Predictions of a model fitted to DFT.

compound  space group  theory  reflectance at 633 nm [%]
MgSn3Sb3  P63/m  ML-r²SCAN+rVV10  64
trigonal Zr2CuAg3  P-3m1  ML-DFT-r2SCAN  57
tetragonal Co4NiGa5  P4/m  ML-DFT-r2SCAN  48
Be4Pd2Cu3  C2/m  ML-DFT-r2SCAN  74
orthorhombic Cr3CBi  Cmcm  ML-DFT-r2SCAN  50
tetragonal Ga5RhIn2  I4/mmm  ML-DFT-r2SCAN  76
orthorhombic chromium metal  Fddd  ML-DFT-r2SCAN  54
Pt4Sc3Si  I4/mmm  ML-DFT-r2SCAN  56
hexagonal Ca2HfCu4Tc22Pd3  P-6m2  ML-DFT-r2SCAN  65
orthorhombic Ca2Pt8As  Amm2  ML-DFT-r2SCAN  64
trigonal HfPt3Zn2  P-3m1  ML-DFT-r2SCAN  63
tetragonal Ga3Cu3AgGe2Au3  I4/mmm  ML-DFT-r2SCAN  74
cubic Ba8Sr4Ru3Pt36  Im-3m  ML-DFT-r2SCAN  58
rhombohedral PdNSn6  R-3c  ML-r²SCAN+rVV10  67
tetragonal Sr5Pd2Se  I4/mcm  ML-DFT-r2SCAN  41
tetragonal YNi4ZnIn2  P4/mmm  ML-DFT-r2SCAN  57
tetragonal Ba2PtSbP  P4/mmm  ML-r²SCAN+rVV10  45
hexagonal Ca2AuPt2Ge3  P6/mmm  ML-DFT-r2SCAN  55
orthorhombic La3Ga20Ni9Ge3  Immm  ML-DFT-r2SCAN  58
IrSe2  Pa-3  ML-DFT-r2SCAN  33
trigonal Ca4Y2Ta10Al5Au9  P-3m1  ML-DFT-r2SCAN  54
tetragonal SmYCuAgAs4  I4/mmm  ML-DFT-r2SCAN  50
NbIn8  I4/mmm  ML-DFT-r2SCAN  73
tetragonal V4MoAl  P4/mmm  ML-DFT-r2SCAN  59